Estimated by a model fitted to DFT

1. rock-salt MgO, Be_Mg–Fe_Mg pair: ML-predicted HSE06 hybrid DFT Eb (energy cost of separating the pair) for Be_Mg^{-1} + Fe_Mg^{-1} ⇌ (Be_Mg–Fe_Mg)^{-2} 0.41 eV
2. bixbyite In2O3, Ta_In–F_i pair: surrogate HSE06 hybrid DFT Eb (energy cost of separating the pair) for Ta_In^{+2} + F_i^{0} ⇌ (Ta_In–F_i)^{+2} 0.31 eV
3. wurtzite BeO, C_O–Li_i pair: ML-predicted HSE06 hybrid DFT Eb (energy cost of separating the pair) for C_O^{+4} + Li_i^{+1} ⇌ (C_O–Li_i)^{+5} -2.07 eV
4. θ-Al2O3 (C2/m), K on Al's site next to interstitial C: surrogate HSE06 hybrid DFT Eb (energy cost of separating the pair) for K_Al^{-2} + C_i^{0} ⇌ (K_Al–C_i)^{-2} 0.72 eV
5. rhombohedral LaAlO3 (R-3c), Br on O's site next to O on La's site: ML-HSE06 hybrid DFT Eb (energy cost of separating the pair) for Br_O^{+1} + O_La^{-3} ⇌ (Br_O–O_La)^{-2} 2.06 eV
6. rutile TiO2, Mg_Ti–Sr_Ti pair: estimated HSE06 hybrid DFT Eb (energy cost of separating the pair) for Mg_Ti^{-2} + Sr_Ti^{0} ⇌ (Mg_Ti–Sr_Ti)^{-2} 0.41 eV
7. cubic Y2O3, Cd_Y–Zn_Y pair: ML-HSE06 hybrid DFT Eb (energy cost of separating the pair) for Cd_Y^{+1} + Zn_Y^{+1} ⇌ (Cd_Y–Zn_Y)^{+2} 0.73 eV
8. Si2N2O (Cmc21), C on O's site next to P on N's site: surrogate HSE06 hybrid DFT Eb (energy cost of separating the pair) for EF at midgap 0.46 eV
9. 2H-AlN, S_N–Fe_i pair: surrogate HSE06 hybrid DFT Eb (energy cost of separating the pair) for EF at the VBM -1.55 eV
10. monoclinic HfO2 (P21/c), Sr_Hf–Na_i pair: ML-HSE06 hybrid DFT Eb (energy cost of separating the pair) for Sr_Hf^{-2} + Na_i^{+1} ⇌ (Sr_Hf–Na_i)^{-1} 0.66 eV
11. HfZrO4 (Pc), V_Hf–V_Hf pair, ordered mixed crystal: ML-estimated HSE06 hybrid DFT Eb (energy cost of separating the pair) for V_Hf^{-4} + V_Hf^{-4} ⇌ (V_Hf–V_Hf)^{-8} -1.38 eV
12. zinc-blende SiGe, O_Ge–Na_i pair, ordered mixed crystal: ML-estimated HSE06 hybrid DFT Eb (energy cost of separating the pair) for O_Ge^{-1} + Na_i^{+1} ⇌ (O_Ge–Na_i)^{0} 1.25 eV
13. 4H-SiC, Y_Si–V_C pair: ML-predicted HSE06 hybrid DFT Eb (energy cost of separating the pair) for Y_Si^{-1} + V_C^{+2} ⇌ (Y_Si–V_C)^{+1} 3.41 eV
14. fluorite CaF2, Cl_F–In_Ca pair: surrogate HSE06 hybrid DFT Eb (energy cost of separating the pair) for Cl_F^{+2} + In_Ca^{+1} ⇌ (Cl_F–In_Ca)^{+3} -0.56 eV
15. Cu2O (Pn-3m), C on O's site next to a vacancy of O: ML-HSE06 hybrid DFT Eb (energy cost of separating the pair) for neutral pair from neutral constituents 0.28 eV
16. BN (F-43m), Mg_B–V_B pair: estimated HSE06 hybrid DFT Eb (energy cost of separating the pair) for EF at the VBM 2.32 eV
17. zinc-blende InP, B_In–Cd_In pair: surrogate HSE06 hybrid DFT Eb (energy cost of separating the pair) for neutral pair from neutral constituents 0.04 eV
18. wurtzite ZnO, Ag_Zn–Cu_Zn pair: ML-estimated HSE06 hybrid DFT Eb (energy cost of separating the pair) for Ag_Zn^{0} + Cu_Zn^{0} ⇌ (Ag_Zn–Cu_Zn)^{0} 0.26 eV
19. ZnTe (F-43m), C on Zn's site next to interstitial Na: ML-HSE06 hybrid DFT Eb (energy cost of separating the pair) for C_Zn^{-2} + Na_i^{+1} ⇌ (C_Zn–Na_i)^{-1} 1.11 eV
20. β-Ga2O3 (C2/m), Ag_Ga–C_O pair: surrogate HSE06 hybrid DFT Eb (energy cost of separating the pair) for Ag_Ga^{-2} + C_O^{0} ⇌ (Ag_Ga–C_O)^{-2} 0.07 eV
21. zircon-type ZrSiO4, Ga_Zr–In_Si pair: ML-predicted HSE06 hybrid DFT Eb (energy cost of separating the pair) for Ga_Zr^{+1} + In_Si^{0} ⇌ (Ga_Zr–In_Si)^{+1} 1.03 eV
22. monoclinic ZrO2 (P21/c), C on O's site next to Zn on Zr's site: ML-estimated HSE06 hybrid DFT Eb (energy cost of separating the pair) for Fermi level at the host's own trapped hole's level 1.52 eV
23. zinc-blende GaAs, Zr_Ga–Fe_i pair: ML-HSE06 hybrid DFT Eb (energy cost of separating the pair) for EF at the VBM -0.2 eV
24. CuAu-I ordered InGaAs2, Mg_In–Sn_In pair, ordered mixed crystal: ML-predicted HSE06 hybrid DFT Eb (energy cost of separating the pair) for EF at the VBM 0.24 eV